cubic indium antimonide (110)/monoclinic niobium pentoxide (111) by ML-r2SCAN+rVV10 → interface dipole -0.3 eV
Pm-3m BaMoO3(100) on I-42m Zr3GeO8(001) by ML-r2SCAN+rVV10 → interface dipole -1.2 eV
cubic ScNi2(100)/cubic zinc gallate (100), fit 2 by ML-r2SCAN+rVV10 → interface dipole -1.7 eV
cubic ZrMo2(110)/cubic bismuth germanate (110) by ML-r2SCAN+rVV10 → interface dipole -0.5 eV
trigonal erbium oxyselenide (0001)/tetragonal lanthanum oxybromide (001), fit 2 by ML-r2SCAN+rVV10 → interface dipole 0.3 eV
P-3m1 MgI2(0001) on F-43m BAs(110) by ML-r2SCAN+rVV10 → interface dipole -0.2 eV
6H silicon carbide (0001)A/cubic Cu3VS4(110) by ML-r2SCAN+rVV10 → interface dipole 0.4 eV
hexagonal tungsten disulfide (0001)/cubic lutetium nitride (100) by ML-r2SCAN+rVV10 → interface dipole 0.7 eV
cubic TbNiSb(100)/cubic TiPtSn(100), fit 2 by ML-r2SCAN+rVV10 → interface dipole -0.6 eV
orthorhombic palladium monogermanide (011)/orthorhombic AlInN2(010) [wurtzite (10-10)] by ML-r2SCAN+rVV10 → interface dipole 0.6 eV
tetragonal K2MgH4(001)/rhombohedral In5Cl9(01-12) by ML-r2SCAN+rVV10 → interface dipole -1.3 eV
tetragonal platinum(II) sulfide (101)/orthorhombic calcium hydride (001) by ML-r2SCAN+rVV10 → interface dipole 2.3 eV
orthorhombic copper zinc silicon sulfide (010)/rhombohedral alumina(0001) by ML-r2SCAN+rVV10 → interface dipole -0.3 eV
monoclinic Pt6Si5(001)/tetragonal InGaSb2(001) [zincblende (100)] by ML-r2SCAN+rVV10 → interface dipole 0.9 eV
tetragonal gadolinium vanadate (110)/rhombohedral NaTmS2(10-14) by ML-r2SCAN+rVV10 → interface dipole 0.1 eV
R-3m SrSn2As2(0001) on F-43m GaN(100) by ML-r2SCAN+rVV10 → interface dipole -2.2 eV
tetragonal zirconium dihydride (112)/rhombohedral silver thioarsenite (11-20) by ML-r2SCAN+rVV10 → interface dipole -1.5 eV
rhombohedral sodium bismuthate (0001)/orthorhombic iron diphosphide (010) by ML-r2SCAN+rVV10 → interface dipole -0.5 eV
cubic zinc sulfide (100)/monoclinic InGa3N4(010) [wurtzite (11-20)] by ML-r2SCAN+rVV10 → interface dipole -0.1 eV
tetragonal AlInAs2(112) [zincblende (110)]/triclinic HZO(101) [baddeleyite (-101)], fit 3 by ML-r2SCAN+rVV10 → interface dipole 0.9 eV
cubic TiPtSn(110)/monoclinic lanthanum oxyorthosilicate (100) by ML-r2SCAN+rVV10 → interface dipole 2.5 eV
P4/nmm NdSF(001) on Cmcm SnSe(010) by ML-r2SCAN+rVV10 → interface dipole 0.4 eV
cubic cadmium fluoride (110)/cubic thorium dioxide (110) by ML-r2SCAN+rVV10 → interface dipole 1.1 eV
P-3m1 CaZn2As2(0001) on I-42d GeO2(101) by ML-r2SCAN+rVV10 → interface dipole -2.2 eV
tetragonal barium hydride iodide (001)/trigonal germanium dioxide (10-11) by ML-r2SCAN+rVV10 → interface dipole -1.1 eV
tetragonal Hg2GeSe4(001)/trigonal BaMg2Sb2(0001) by ML-r2SCAN+rVV10 → interface dipole 0.4 eV
tetragonal AlInP2(112) [zincblende (110)]/trigonal lanthanum oxide (0001) by ML-r2SCAN+rVV10 → interface dipole 1.7 eV
P63/mmc Tl(10-10) on Pm-3m CsBr(110) by ML-r2SCAN+rVV10 → interface dipole 0.9 eV
hexagonal holmium(10-10)/orthorhombic zinc monoantimonide (100) by ML-r2SCAN+rVV10 → interface dipole -1.1 eV
cubic gallium phosphide (110)/trigonal hafnium disulfide (0001) by ML-r2SCAN+rVV10 → interface dipole -0.1 eV
rhombohedral silver indium oxide (11-20)/cubic magnesium oxide (100) by ML-r2SCAN+rVV10 → interface dipole 0.7 eV
P21/m TaSe3(001) on R-3 La4Ti3O12(0001) by ML-r2SCAN+rVV10 → interface dipole 0.6 eV